compound; space group; method; maximum longitudinal piezoelectric stress coefficient [C/m²]
Zn8SiSn3Ge4As16; C2221; ML-r²SCAN; 0.10